Crystal & Symmetry & Case & Theory & Remark & Result \\
\hline
Ag2MgSiTe4 & I-42m & - & ML-r2SCAN+rVV10 & - & shear modulus G 14 GPa \\
Ru4O3F2 & P-3m1 & - & ML-r2SCAN+D4 & - & incompressibility 85 GPa \\
ordered ZnGeAs1.5P0.5 & C2 & S incorporated on the P sublattice & ML-r2SCAN with HSE06 band edges & further charges may be stable & ε(0/-) − E_v 1.1 eV \\
Sn2Ti3Cu2 & C2/m & - & ML-DFT (r2SCAN) & - & intraband plasma frequency 1.9 eV \\
CdHf2O5 & Cc & H interstitial, at the chemical potential limit most favorable to the defect & ML-r2SCAN with HSE06 band edges & further charges may be stable & formation energy with the Fermi level at midgap 0.3 eV \\
Zn3(TeO3)2Br2 & C2/m & - & ML-r2SCAN+rVV10 & - & electron band mass 1.1 m_0 \\
1L ZrNCl on a ZrSiSe electrode & - & - & ML-r2SCAN+rVV10 & - & unrelaxed interfacial cleavage energy 0.2 J/m^2 \\
V5Ge4 & P212121 & - & ML-DFT (r2SCAN) & - & E_form -0.3 eV per atom \\
a-Si-B-Al-O-N (cation ratio Si:B:Al = 75:15:10, N/(N+O) = 0.46) & - & - & ML-DFT (r2SCAN) & a learned potential made the glass & static dielectric constant 6.0 \\
Al0.8La0.2O1.29N0.14 on 1L MoS2 & - & - & ML-r2SCAN with hybrid band edges & a learned potential made the glass; this method failed a lab check & conduction band offset (Al0.8La0.2O1.29N0.14 minus MoS2) 2.7 eV \\
YPdCu4 & F-43m & (331) surface & ML-RPBE & - & DFT-RPBE OH adsorption energy -1.4 eV \\
Mn3PSb & C2/m & (31-1) surface & ML-DFT (r2SCAN) & - & E_surf 0.7 J/m^2 \\
Rb2SiAs2 & Ibam & - & ML-r2SCAN and r2SCAN+rVV10 & - & static ε_r 9 \\
MnInBiTe4 & Cm & - & ML-r2SCAN+rVV10 & - & incompressibility 29 GPa \\
SiO2/HfO2 (amorphous, dipole layer: Po oxide) & - & - & ML-DFT (r2SCAN) & a learned potential made the glass; this method failed a lab check; the HfO2 is largely crystalline & threshold voltage shift ΔV_th -0.84 V \\
Fe2Br2Cl2O & P1 & (100) surface, from the bulk band edges & ML-hybrid DFT (HSE06) & - & ionization potential 7.9 eV \\